Estimated by a model fitted to DFT

| formula | theory | remark | work of separation [J/m²] |
|---|---|---|---|
| C2/m Ni3Sn4(100) on Pnma SrCO3(001) | surrogate r2SCAN+rVV10 | this method failed a lab check: work of separation | 1.02 |
| Pm-3m KTaO3(110) on Pnma LaScO3(100) | surrogate r2SCAN+rVV10 | - | 2.87 |